These notes report only estimates from a machine-learned model of what the named methods would give, not calculations or measurements. Some random noise has been added.

The entry for an overlayer of Ag(111) on matlockite-structured LaOBr(001) with 5.8 atoms/nm² of boron at the buried interface (remark: not checked against measurements) records the ML-predicted r2SCAN relaxed film-substrate work of separation as 0.01 J m-2.
Property: relaxed work of separation (impurity left on the energetically preferred surface); system: the TiN(001)/MnP-structured PtSi(011) interface with chromium at 11.1 atoms per nm² (remark: this method has passed no lab check, and failed one on pairs that react); ML-predicted r2SCAN+rVV10 value: 3.5 J m-2.
Q: What is the ML-predicted r2SCAN+rVV10 relaxed separation work for an interface holding 7.7e14 atoms/cm² of oxygen between Ag(111) and SrO-terminated cubic perovskite-structured SrTiO3(001) (remark: this method failed a lab check: a work of adhesion's change between two substrates)? A: 1.2 J m-2.
The relaxed separation energy per unit area obtained with ML-predicted r2SCAN for B-terminated rhenium diboride-structured ReB2(0001) covered first with 1/4 ML of carbon and then with Cu(111) (remark: not checked against measurements) is about 1.8 J m-2.
